# Neural-network predictions for known or invented materials (not first-principles results)

Formula & Symmetry & System & Method & Remark & Result \\
\hline
amorphous Cr56Al35P9 oxide & - & - & ML-r2SCAN meta-GGA & a learned potential made the glass & static dielectric constant 8.7 \\
Sr$_{2}$CaP$_{2}$ & Ibam, #72 & selenium-on-phosphorus substitution & ML-r2SCAN+rVV10 with HSE06 band edges & further charges may be stable & (0/+) thermodynamic transition level above the valence band edge 1.75 eV \\
Cu(111) on Pd2Si(11−21) (Fe2P structure) & - & - & ML-r2SCAN+rVV10 & this method failed a lab check & work of separation (WoS) 3.06 J m-2 \\
RbZnYB$_{6}$O$_{12}$ & R3, #146 & - & ML-r2SCAN meta-GGA & - & shear modulus 25.5 GPa \\